# Output of a DFT surrogate

The (110) surface plane of Dy2Al3Ge4 (space group #64) was studied in ML-DFT-r2SCAN, where its E_ads(H) from r2SCAN equals -0.4 eV.
KSn2S4 (space group #8) was studied in ML-r²SCAN+rVV10, where its hole eff. mass equals 2.5 m_0.
Within ML-r²SCAN+rVV10, a-Ti33.6Mg2.5O52.4N11.5 (remark: a learned potential made the glass) is found to have a dens. of 4.0 g cm⁻³.
Within ML-r²SCAN with HSE06 band edges, an O vacancy defect (Vac_O) in CrO3 (space group #14) (under the most favorable growth conditions for the defect) (remark: further charges may be stable) is found to have a formation energy for EF in the middle of the band gap of 0.8 eV.
H vacancy in Mg2Zn3Ge20H30N15 (space group C2/m) was studied in ML-r²SCAN+rVV10 with HSE06 band edges (remark: further charges may be stable), where its (+/0) level relative to the valence band maximum equals 0.6 eV.
Within ML-DFT-HSE06, Si on Al's site in AlN (space group F-43m) (remark: further charges may be stable) is found to have a (+/0) level relative to the valence band maximum of 4.5 eV.
Within ML-r²SCAN+rVV10, LiClO4·3H2O (space group #186) is found to have a formation enthalpy of -0.9 eV per atom.
Within ML-HSE06 + spin-orbit coupling, In0.9375Al0.0625As0.875Sb0.125/In0.3125Al0.375Ga0.3125As0.6875Sb0.3125 on GaAs0.9375Sb0.0625(110) (remark: this method failed a lab check) is found to have a CBM of In0.3125Al0.375Ga0.3125As0.6875Sb0.3125 relative to In0.9375Al0.0625As0.875Sb0.125 of 0.6 eV.
a Pnma Ru4Si3 (010) contact on R-3m SrCN2 (01-12), coincidence cell 2 was studied in ML-r²SCAN+rVV10 with HSE06 band edges (remark: this method failed a lab check), where its n-type Schottky barrier equals 2.0 eV.
Sr on Rb's site in Rb3Sc(AsO4)2 (space group P-3m1) was studied in ML-r²SCAN with HSE06 band edges (remark: further charges may be stable), where its (+/0) level relative to the valence band maximum equals 4.8 eV.
I41/a CaWO4 (001) on a Pbca HfO2 (010) substrate was studied in ML-r²SCAN+rVV10 with HSE06 band edges, where its VBM of CaWO4 relative to HfO2 equals -0.4 eV.
a-Si16.5In12.5Al4.4Bi3.3O63.3 was studied in ML-r²SCAN+rVV10 (remark: a learned potential made the glass), where its energy of formation ΔEf equals -2.5 eV per atom.
Within ML-DFT-r2SCAN, the (001) surface plane of Ti4CrGa3 (space group #11) is found to have an E_vac − EF of 4.1 eV.
a-Si18.2Y11.4Ta4.8O65.6 was studied in an ML model of a learned potential, where its dens. equals 4.1 g cm⁻³.
A Li-for-Mg substitution (Li_Mg) in MgIn2SnAs4 (space group #121) was studied in ML-DD-RSH-CAM (remark: further charges may be stable), where its (0/−) level relative to the valence band maximum equals 0.0 eV.
I on Te's site in IrSbTe (space group P213) was studied in ML-DD-RSH-CAM (remark: further charges may be stable), where its (+/0) level relative to the valence band maximum equals 1.2 eV.
Within ML-r²SCAN+rVV10, bilayer Ga2Ge2O5(OH)4 (remark: this method failed a lab check) is found to have a work of adhesion of 0.42 J/m2.
Within ML-r²SCAN+D3, amorphous Te37Sb23Se40 (remark: a learned potential made the glass) is found to have a per-atom formation energy of 0.0 eV per atom.
Within ML-DFT-HSE06, the (001) surface of FrRbH2 (space group Pm) (from the bulk band edges) is found to have a VBM depth below vacuum of 3.5 eV.
Fr14Na7Al8Sb14P (space group #60) was studied in ML-r²SCAN+rVV10 (remark: without LO-TO splitting), where its highest-frequency Γ mode without LO–TO splitting equals 391 cm-1.
a-Ta26Y2.4Al1.2O70.4 was studied in ML-r²SCAN with HSE06's shift (remark: a learned potential made the glass; this method failed a lab check), where its predicted optical band gap (Tauc) equals 4.7 eV.
Within ML-DFT-r2SCAN, the (110) surface of PbGeO3 (space group I4/m) is found to have a VBM depth below vacuum of 5.4 eV.
P63/mmc Hf (0001) deposited on P63/mmc Pt2B (0001) was studied in ML-r²SCAN+rVV10 (remark: this method failed a lab check), where its interfacial work of separation equals 5.1 J/m2.
Y2BeAl2O7 (space group #113) was studied in ML-DD-r²SCANH, where its predicted E_gap equals 7.9 eV.
Within ML-r²SCAN+rVV10 with HSE06 band edges, a Fm-3m NiSi2 (110) contact on P2/c ZnWO4 (010) (remark: this method failed a lab check) is found to have an n-type Schottky barrier of 0.4 eV.
Within ML-r²SCAN+rVV10, KPb4Se5 (space group #12) is found to have a formation enthalpy of -0.7 eV per atom.
Within ML-DFT-r2SCAN, the (001) surface of Mg8CoGa2 (space group C2/m) is found to have an E_surf of 0.8 J/m2.
FrZn2B2H11 (space group #102) was studied in ML-DFT-r2SCAN, where its hole eff. mass equals 1.9 m_0.
Sc3ZrNi2 (space group #26) was studied in ML-DFT-r2SCAN, where its predicted E_gap equals 0.0 eV.
HfMgC (space group C2/m) was studied in ML-DFT-r2SCAN, where its shear modulus G equals 63 GPa.
Within ML-r²SCAN+rVV10, ScIn2Sn4 (space group R-3m) is found to have a bulk modulus B0 of 53 GPa.
amorphous Zr76Si24 oxide was studied in ML-DFT-r2SCAN (remark: a learned potential made the glass), where its εs equals 18.